About these data: all values are estimated by a machine-learned model of the named method and are neither calculated nor measured. Some random noise has been added.

Based on ML-predicted r2SCAN, the best-site segregation energy for WGe2 on Si(001) with B substituting for Si at the interface (remark: an idealized interface) is estimated at -0.4 eV.
According to ML-predicted r2SCAN, the interface segregation energy (lowest-energy interface site minus semiconductor bulk site) for the Au interstitial at the junction of Lu (hcp) and Si(110) (remark: an idealized interface) equals -3.76 eV.
The interfacial segregation energy obtained with ML-predicted r2SCAN for one Nb atom in an interstitial position at the interface that Si(110) forms with PtGe2 (remark: an idealized interface) is -2.35 eV.
When the Co_i defect where V3Ge meets Si(001) (remark: an idealized interface) is treated with ML-predicted r2SCAN, the interface segregation energy (referenced to the dopant inside the semiconductor, negative if the best interface site attracts it) is about -2.83 eV.
In the case of an interstitial Pd atom at the junction of Rh and Si(111) (remark: an idealized interface), the segregation energy (best interface site versus semiconductor bulk, negative values favour pile-up) from ML-predicted r2SCAN is -1.8 eV.
Property: segregation energy per atom (most stable interface position minus a position inside the semiconductor); system: the TaN (rock salt)/Si(111) heterointerface hosting an extra vanadium atom between lattice sites (remark: an idealized interface); ML-predicted r2SCAN value: -1.8 eV.
